Rough figures, taken from calculations and perturbed at random.

The approximate HSE data give the binding energy (positive if they attract) (Fermi level at mid-gap) for C on N's site next to C on N's site in Si2N2O (Cmc21) as -0.58 eV.
Approximate r²SCAN | a S–N defect pair (SC–NC) in 4H-SiC (P63mc, no. 186) | binding energy (positive if they attract) (N_C(+1) + S_C(+2) → N_C–S_C(+3)) | about -1.0 eV
For a Si–La defect pair (SiHf–LaHf) in ferroelectric orthorhombic HfO2 (remark: some electrons of La_Hf–Si_Hf(-3) may be the host's own), approximate HSE gives the binding energy (positive if they attract) (Fermi level at the conduction band's bottom) as -0.21 eV.
Approximate PBE0 binding energy (positive if they attract) (Sb_Ge(+1) + v_O(+2) → Sb_Ge–v_O(+3)) for a vacancy–Sb defect pair (VO–SbGe) in rutile GeO2 (P42/mnm, no. 136): -1.64 eV.
Our approximate HSE estimate of the binding energy (positive if they attract) (Fermi level at the valence band's top) for a F–Ca defect pair (FN–CaGa) in wurtzite GaN (P63mc, no. 186) is about 1.6 eV.
What does approximate HSE give for the binding energy (positive if they attract) (Fermi level at the valence band's top) of a Ga–B defect pair (GaSi–BGe) in zincblende SiGe (modeled as an ordered alloy)? -0.21 eV.
Approximate HSE predicts the binding energy (positive if they attract) (Fermi level at the valence band's top) for a Si–Se defect pair (SiGa–SeAs) in zincblende GaAs to be about -0.3 eV.
Q: What is the approximate HSE binding energy (positive if they attract) (Fermi level at the host's own trapped hole's level) for a H–vacancy defect pair (H_i–V_O) in monoclinic ZrO2 (P21/c, no. 14)? A: about -0.58 eV.
Based on approximate r²SCAN, the binding energy (positive if they attract) (Sr_La(-1) + v_Al(-3) → Sr_La–v_Al(-4)) for a vacancy–Sr defect pair (VAl–SrLa) in rhombohedral LaAlO3 is estimated at -0.19 eV.
Modelling a N–Al defect pair (NO–AlTi) in anatase TiO2 with approximate HSE, one finds that the binding energy (positive if they attract) (Al_Ti(-1) + N_O(+2) → Al_Ti–N_O(+1)) is 0.80 eV.
Q: What is the approximate HSE binding energy (positive if they attract) (Zn_Ga(-1) + Ga_i(+3) → Zn_Ga–Ga_i(+2)) for a Ga–Zn defect pair (Ga_i–Zn_Ga) in β-Ga2O3 (C2/m, no. 12)? A: 1.96 eV.
According to approximate PBE0, the binding energy (positive if they attract) (C_Al(-3) + O_i(-2) → C_Al–O_i(-5)) for C on Al's site next to interstitial O in α-Al2O3 (R-3c) (remark: some electrons of C_Al–O_i(-5) may be the host's own; C_Al–O_i(-5) may not be converged; the host may rearrange around C_Al(-3)) equals about -0.4 eV.
Turning to Ga on Al's site next to interstitial O in alpha-Al2O3 (R-3c), the approximate PBE0 binding energy (positive if they attract) (Ga_Al(0) + O_i(+1) → Ga_Al–O_i(+1)) amounts to 0.30 eV.
Note on a vacancy–N defect pair (VGa–NP) in zincblende GaP (remark: N_P–v_Ga can rearrange into a lower defect; v_Ga can rearrange into a lower defect): binding energy (positive if they attract) (N_P(0) + v_Ga(-1) → N_P–v_Ga(-1)) with approximate r²SCAN is about 0.4 eV.
